# Output of a DFT surrogate for possibly hypothetical materials

[an ML model of a dielectric-dependent hybrid + spin-orbit coupling] KNbO3/La0.5Bi0.5LuO3 on PbHfO3(001) (remark: this method failed a lab check): barrier height for electrons going from KNbO3 to La0.5Bi0.5LuO3 = 1.85 eV
[ML-r2SCAN] Ca2Zn2PF11 (C2), (010) surface, from the bulk band edges: ionization potential (IP) = 6.88 eV
[an ML model of a dielectric-dependent hybrid + spin-orbit coupling] Ba0.5Pb0.5HfO3/KNbO3 on Ba0.5Sr0.5TiO3(001) (remark: this method failed a lab check): barrier height for electrons going from Ba0.5Pb0.5HfO3 to KNbO3 = -1.58 eV
[ML-HSE06] amorphous Si40Ta36Al24 oxide (remark: a learned potential made the glass): predicted band gap including tail states = 4.90 eV